## B1 LiF(100) with an orthorhombic NiSi(111) overlayer
ML-r²SCAN+rVV10 with HSE06 band edges results
remark: this method failed a lab check
electron barrier: 5.3 eV

## CaMnZnP2(1 1 -1) (space group P21/m)
ML-r2SCAN results
ionization energy: 3.9 eV

## MgSn2 (space group Cmcm)
ML-r2SCAN results
plasma frequency: 7.4 eV

## CdHfN2(1 0 1) (space group I41/amd), from the bulk band edges
ML-r2SCAN results
ionization energy: 4.1 eV

## body-centered cubic elemental gallium (space group Im-3m), dilute La dopant
ML-r2SCAN results
heat of solution from its element: -1.0 eV

## amorphous Sr-Si-Y-O-N (cation ratio Sr:Si:Y = 61:34:5, N/(N+O) = 0.4)
ML-r2SCAN results
remark: a learned potential made the glass
formation energy: -2.3 eV/atom

## RbLiTl2Ge2S6 (space group P4/nmm)
ML-r²SCAN+rVV10 results
mean lattice thermal conductivity with one isotope of each element at 300 K by the Boltzmann equation in r2SCAN: 0.5 W/(m K)

## Mg5Pd6W(0 2 1) (space group Cmmm)
ML-r2SCAN results
work function: 3.8 eV

## amorphous C76Ni14Nb10
ML-r2SCAN results
remark: a learned potential made the glass
density: 5.6 g/cm³

## HfZrSn2O6 (space group P21/c), O migration by the vacancy mechanism, charge: -2, path: the easiest
ML-r²SCAN on a learned potential's paths results
migration barrier: 0.7 eV

## elemental antimony (space group R-3m), dilute Sn dopant
ML-r²SCAN+rVV10 results
heat of solution from its element: 0.1 eV

## YNi3ZnB (space group P6/mmm)
ML-r2SCAN results
phonon-limited resistivity at 300 K: 19 μΩ cm

## CaFeOs (space group Cmcm)
ML-r2SCAN results
formation energy: 0.1 eV per atom

## Co5Si2O (space group I4/mcm)
ML-r2SCAN results
formation energy: -0.4 eV per atom

## Ca2Zn(PO4)2 (space group P-3), Zn vacancy, in the growth that favours it most
ML-r²SCAN with HSE06 band edges results
remark: further charges may be stable
formation energy with Fermi level in mid gap: 0.7 eV

## Mg8Al2Si (space group C2/m)
ML-r2SCAN results
shear modulus: 23 GPa